Machine-learning estimates, not calculations

crystal  method  remark  result
I-42d CuInTe2(001) on Pna21 ZnCl2(010)  ML-estimated r2SCAN+rVV10  -  work of separation (WoS) 0.77 J/m²
MgPSe₃ (0001) with a BaCu₂O₂ (100) overlayer  ML-estimated r2SCAN+rVV10  -  work of separation (WoS) 0.6 J/m²
ScPd₃ (111) with a CuAu₃ (111) overlayer  ML-estimated r2SCAN+rVV10  -  work of separation (WoS) 3.28 J/m²
NiSi₂ (111) with a VNi₃ (101) overlayer  ML-estimated r2SCAN+rVV10  -  work of separation (WoS) 4.72 J/m²
P21/m ZrSe3(001) on I4/mmm Sr2ZnN2(001)  ML-estimated r2SCAN+rVV10  -  work of separation (WoS) 0.75 J/m²
Ag₂ZnSnS₄ (001) with a CaWO₄ (001) overlayer  ML-estimated r2SCAN+rVV10  -  work of separation (WoS) 0.55 J/m²
Sr₂Ta₂O₇ (010) with a cubic GeTe (100) overlayer  ML-estimated r2SCAN+rVV10  -  work of separation (WoS) 0.37 J/m²
Im-3m Li(100) on P4mm BaTiO3(100)  ML-estimated r2SCAN+rVV10  this method failed a lab check: work of separation  work of separation (WoS) 1.75 J/m²
Nb₂Se (100) with an ErMg (111) overlayer  ML-estimated r2SCAN+rVV10  -  work of separation (WoS) 2.12 J/m²
P63/mcm Nb5N6(10-10) on Fm-3m ZrB12(100)  ML-estimated r2SCAN+rVV10  -  work of separation (WoS) 4.01 J/m²
CaS (100) with an AlP (110) overlayer  ML-estimated r2SCAN+rVV10  -  work of separation (WoS) 0.4 J/m²
RuGa₂ (111) with a Ni (100) overlayer  ML-estimated r2SCAN+rVV10  this method failed a lab check: work of separation  work of separation (WoS) 3.53 J/m²
rhombohedral Ga₂O₃ (011̄2) with a Lu₂WO₆ (100) overlayer  ML-estimated r2SCAN+rVV10  -  work of separation (WoS) 1.55 J/m²
Pt₃Te₄ (0001) with a Nb₃Ge (111) overlayer  ML-estimated r2SCAN+rVV10  -  work of separation (WoS) 2.4 J/m²
Au (001) coating on N-terminated Ta₂N (0001) (ε-Fe2N structure)  ML-estimated r2SCAN+rVV10  this method has passed no lab check, and failed one on pairs that react  interfacial cleavage energy 1.53 J/m²
Sn (110) with a Nb₃Pt (100) overlayer  ML-estimated r2SCAN+rVV10  -  work of separation (WoS) 3.17 J/m²
NdZn (110) with a TaB₂ (101̄2) overlayer  ML-estimated r2SCAN+rVV10  -  work of separation (WoS) 3.19 J/m²
TiTe₂ (0001) with a Hf₅Ge₃ (0001) overlayer  ML-estimated r2SCAN+rVV10  -  work of separation (WoS) 1.8 J/m²
InP (111)A with a Ni (111) overlayer  ML-estimated r2SCAN+rVV10  this method failed a lab check: work of separation  work of separation (WoS) 2.61 J/m²
P63/mcm Ta5N6(0001) on R-3 MgTiO3(0001)  ML-estimated r2SCAN+rVV10  this method failed a lab check: work of separation  work of separation (WoS) 4.18 J/m²
hexagonal Co (101̄0) with an Ag₃Sn (001) overlayer  ML-estimated r2SCAN+rVV10  -  work of separation (WoS) 2.57 J/m²
SrBiO₃ (101̄) with a tetragonal GeO₂ (110) overlayer  ML-estimated r2SCAN+rVV10  -  work of separation (WoS) 2.04 J/m²
Tm (0001) with a Mo₂GaC (0001) overlayer  ML-estimated r2SCAN+rVV10  -  work of separation (WoS) 4 J/m²
Sr (001) coating on SnO₂ (101) (rutile structure)  ML-estimated r2SCAN+rVV10  this method failed a lab check: a work of adhesion's change between two substrates  interfacial cleavage energy 2.96 J/m²
Pm (0001) with a Zr₂Ni (101) overlayer  ML-estimated r2SCAN+rVV10  -  work of separation (WoS) 2.75 J/m²
P4/mmm NbIr(100) on C2/m Gd3BiO3(100)  ML-estimated r2SCAN+rVV10  this method failed a lab check: work of separation  work of separation (WoS) 2.88 J/m²
IrO₂ (101) with a NbIr (110) overlayer  ML-estimated r2SCAN+rVV10  -  work of separation (WoS) 4.61 J/m²
LaBr₃ (101̄0) with an InSe (0001) (P6₃/mmc) overlayer  ML-estimated r2SCAN+rVV10  -  work of separation (WoS) 0.16 J/m²
Pnma CoB(001) on I4/mmm VNi3(001)  ML-estimated r2SCAN+rVV10  -  work of separation (WoS) 5.15 J/m²
CsS (101) with a NbGa₃ (001) overlayer  ML-estimated r2SCAN+rVV10  this method failed a lab check: work of separation  work of separation (WoS) 0.38 J/m²
TiNiSn (100) with a LaCuO₂ (011̄2) overlayer  ML-estimated r2SCAN+rVV10  -  work of separation (WoS) 1.42 J/m²
CdTe (111)B with a MgPd (111) overlayer  ML-estimated r2SCAN+rVV10  this method failed a lab check: work of separation  work of separation (WoS) 1.67 J/m²